Estimates, from a fitted model

Columns: ML-estimated atomic volume [Å³]; ML-estimated thermal conductivity [W m⁻¹ K⁻¹]; ML-estimated formation enthalpy per atom [eV/at.]
CuHgTe2O6, 14.92 1.38 -1.0
CaK2P3O9 (space group No. 14), 14.92 1.48 -2.8
Na2P2O5F2, 13.31 1.43 -2.6
Dy4Ge2S3O7, 15.03 2.18 -2.9
Ge2Ag0.06Cu0.94, 17.15 29.6 0.02
Ag2CdPb, 20.6 38.3 -0.01
CdRbB2Br9, 31.7 0.482 -1.0
Ni3Ga3Mg (space group No. 230), 13.98 39.2 -0.40
CsK2Si17, 20.7 12.2 -0.09
MnCu2GeTe5N6O6, 19.20 1.90 -0.39
CuNdSb, 23.2 5.2 -0.8
Rb2PtCu0.1Cl5.9, 27.1 0.81 -1.4
ErAgS2, 22.2 1.10 -1.5
LiYbPb0.75Au0.25, 24.1 1.19 -0.59
LiSr2Ge3, 24.8 1.79 -0.58
Rh20Ru14Dy7, 15.97 24.7 -0.29